# A fitted model's guesses for possibly hypothetical materials (not simulated directly)

Within ML-DFT (r2SCAN), a crystalline W₃TiN₄/a-HfO₂ stack (remark: a learned potential made the glass; this method failed a lab check) is found to have a metal gate effective work function of 4.21 eV. Within ML-DFT (r2SCAN), crystalline Zr3AuC4 on amorphous ZrO2 (remark: a learned potential made the glass; this method failed a lab check) is found to have a metal gate effective work function of 3.86 eV. Within ML-DFT (r2SCAN), a W₃Ba/a-Al₂O₃ stack (remark: a learned potential made the glass; this method failed a lab check) is found to have a metal gate effective work function of 3.30 eV. Within ML-DFT (r2SCAN), a Zr₃Nb/a-ZrO₂ stack (remark: a learned potential made the glass; this method failed a lab check) is found to have a metal gate effective work function of 3.73 eV. Within ML-DFT (r2SCAN), a Sb₃Ru/a-Al₂O₃ stack, with 7 O/nm² at the interface (remark: a learned potential made the glass; this method failed a lab check) is found to have a metal gate effective work function of 5.45 eV. Within ML-DFT (r2SCAN), crystalline HfPt on amorphous ZrO2 with 7 O/nm² between them (remark: a learned potential made the glass; this method failed a lab check) is found to have a metal gate effective work function of 3.84 eV. Within ML-DFT (r2SCAN), an Au₃Lu/a-HfO₂ stack, with 4.5 O/nm² at the interface (remark: a learned potential made the glass; this method failed a lab check) is found to have a metal gate effective work function of 4.74 eV. IrRh on amorphous Al2O3 with 4.5 O/nm² between them was studied in ML-DFT (r2SCAN) (remark: a learned potential made the glass; this method failed a lab check), where its metal gate effective work function equals 5.84 eV. crystalline Zr3HfC4 on amorphous Al2O3 with 2 O/nm² between them was studied in ML-DFT (r2SCAN) (remark: a learned potential made the glass; this method failed a lab check), where its metal gate effective work function equals 3.55 eV. Within ML-DFT (r2SCAN), Ga3Cu on amorphous HfO2 (remark: a learned potential made the glass; this method failed a lab check) is found to have a metal gate effective work function of 3.88 eV. a crystalline Mo₃NbN₄/a-Al₂O₃ stack was studied in ML-DFT (r2SCAN) (remark: a learned potential made the glass; this method failed a lab check), where its metal gate effective work function equals 3.59 eV. crystalline NbZr on amorphous Al2O3 with 2 O/nm² between them was studied in ML-DFT (r2SCAN) (remark: a learned potential made the glass; this method failed a lab check), where its metal gate effective work function equals 3.71 eV. a crystalline Ti₃ZrN₄/a-HfO₂ stack, with 7 O/nm² at the interface was studied in ML-DFT (r2SCAN) (remark: a learned potential made the glass; this method failed a lab check), where its metal gate effective work function equals 5.02 eV. Within ML-DFT (r2SCAN), an Al₃Si/a-HfO₂ stack, with 4.5 O/nm² at the interface (remark: a learned potential made the glass; this method failed a lab check) is found to have a metal gate effective work function of 3.55 eV. largely disordered IrPb on amorphous HfO2 was studied in ML-DFT (r2SCAN) (remark: a learned potential made the glass; this method failed a lab check), where its metal gate effective work function equals 4.30 eV. Within ML-DFT (r2SCAN), a crystalline Ta₃ZrC₄/a-ZrO₂ stack, with 7 O/nm² at the interface (remark: a learned potential made the glass; this method failed a lab check) is found to have a metal gate effective work function of 3.74 eV. a Cu₃Si/a-SiO₂ stack was studied in ML-DFT (r2SCAN) (remark: a learned potential made the glass; this method failed a lab check), where its metal gate effective work function equals 4.24 eV. Within ML-DFT (r2SCAN), a crystalline HfTa/a-HfO₂ stack (remark: a learned potential made the glass; this method failed a lab check) is found to have a metal gate effective work function of 3.60 eV. Within ML-DFT (r2SCAN), an Au₃Ag/a-HfO₂ stack (remark: a learned potential made the glass; this method failed a lab check) is found to have a metal gate effective work function of 4.54 eV. Within ML-DFT (r2SCAN), an In₃Cu/a-HfSiO₄ stack (remark: a learned potential made the glass; this method failed a lab check) is found to have a metal gate effective work function of 4.24 eV. Within ML-DFT (r2SCAN), largely disordered Sc3Ir on amorphous HfO2 (remark: a learned potential made the glass; this method failed a lab check) is found to have a metal gate effective work function of 3.42 eV. Within ML-DFT (r2SCAN), a BiRu/a-ZrO₂ stack (remark: a learned potential made the glass; this method failed a lab check) is found to have a metal gate effective work function of 4.34 eV. a Sr₃Ni/a-Al₂O₃ stack was studied in ML-DFT (r2SCAN) (remark: a learned potential made the glass; this method failed a lab check), where its metal gate effective work function equals 3.24 eV. a Rh₃La/a-Al₂O₃ stack was studied in ML-DFT (r2SCAN) (remark: a learned potential made the glass; this method failed a lab check), where its metal gate effective work function equals 3.80 eV. Within ML-DFT (r2SCAN), a MoZr/a-HfSiO₄ stack (remark: a learned potential made the glass; this method failed a lab check) is found to have a metal gate effective work function of 3.94 eV. a TaSn/a-HfSiO₄ stack, with 2 O/nm² at the interface was studied in ML-DFT (r2SCAN) (remark: a learned potential made the glass; this method failed a lab check), where its metal gate effective work function equals 4.80 eV. a Sr₃Y/a-Al₂O₃ stack was studied in ML-DFT (r2SCAN) (remark: a learned potential made the glass; this method failed a lab check), where its metal gate effective work function equals 3.27 eV. a NbTi/a-HfSiO₄ stack, with 2 O/nm² at the interface was studied in ML-DFT (r2SCAN) (remark: a learned potential made the glass; this method failed a lab check), where its metal gate effective work function equals 4.05 eV. Within ML-DFT (r2SCAN), a crystalline Rh/a-ZrO₂ stack, with 2 O/nm² at the interface (remark: a learned potential made the glass; this method failed a lab check) is found to have a metal gate effective work function of 5.13 eV. Within ML-DFT (r2SCAN), a crystalline Ta₃HfN₄/a-ZrO₂ stack, with 2 O/nm² at the interface (remark: a learned potential made the glass; this method failed a lab check) is found to have a metal gate effective work function of 4.16 eV. a Zn₃Al/a-HfSiO₄ stack was studied in ML-DFT (r2SCAN) (remark: a learned potential made the glass; this method failed a lab check), where its metal gate effective work function equals 4.02 eV. Within ML-DFT (r2SCAN), a largely disordered BeIr/a-Al₂O₃ stack, with 2 O/nm² at the interface (remark: a learned potential made the glass; this method failed a lab check) is found to have a metal gate effective work function of 4.62 eV.